Learned estimates of DFT results for known or invented materials (not calculations):

| formula | symmetry | method | unscreened plasma energy of free electrons [eV] |
|---|---|---|---|
| intermetallic La2RuZn3Ga4 | P-4m2, tetragonal | ML-r²SCAN | 3.78 |